Machine-learning estimates for materials that may not exist.

non-crystalline Te<sub>0.36</sub>Mg<sub>0.22</sub>Hf<sub>0.21</sub>Ta<sub>0.21</sub>O<sub>1.89</sub>
functional: ML-r²SCAN+rVV10
remark: a learned potential made the glass
mean bond length: 2.012 Å

non-crystalline La<sub>0.51</sub>Ti<sub>0.4</sub>Nb<sub>0.09</sub>O<sub>1.79</sub>
functional: ML-r²SCAN+rVV10
remark: a learned potential made the glass
mean bond length: 2.274 Å

amorphous Co87Ti13 oxide
functional: ML-r²SCAN+rVV10
remark: a learned potential made the glass
mean bond length: 1.985 Å

non-crystalline Ge<sub>0.45</sub>S<sub>0.29</sub>Se<sub>0.15</sub>Ga<sub>0.11</sub>
functional: ML-r²SCAN+rVV10
remark: a learned potential made the glass
mean bond length: 2.412 Å